Task: estimate the ML-r2SCAN+U result for ZnAlF5 (C2/c, No. 15).
Answer: density ρ 3.93 g/cm^3

Task: estimate the ML-r2SCAN+rVV10 result for Ga7Nb3O18 (P2_1/c, No. 14).
Answer: density ρ 5.36 g/cm^3

Task: estimate the ML-DFT (r2SCAN) result for RaZn2V2O8 (P-3, No. 147).
Answer: density ρ 4.55 g/cm^3

Q: What does ML-DFT (r2SCAN) give for RbHf2Zr2N5 (P31m)?
A: The density ρ is 8.48 g/cm^3.

Q: What does ML-DFT (r2SCAN) give for HfVZr2As4 (P2/m, No. 10)?
A: The density ρ is 7.67 g/cm^3.

Task: estimate the ML-r2SCAN+rVV10 result for Ni3Sn2PbS3 (P-31m, No. 162).
Answer: density ρ 7.21 g/cm^3

Q: What does ML-DFT (r2SCAN) give for LiMg2ReN4 (P2_1/m, No. 11)?
A: The density ρ is 5.09 g/cm^3.

Task: estimate the ML-DFT (r2SCAN) result for HfCoCuNi (F-43m, No. 216).
Answer: density ρ 11.3 g/cm^3